Estimates for ideal, clean interfaces

ZnO(0001)B (P6_3mc)/RbCl(100) (Fm-3m) interface by ML-estimated r2SCAN+rVV10 → work of separation 0.82 J/m^2
Im-3m W(110) on Fm-3m Ir(111) by ML-estimated r2SCAN+rVV10 → work of separation 6.46 J/m^2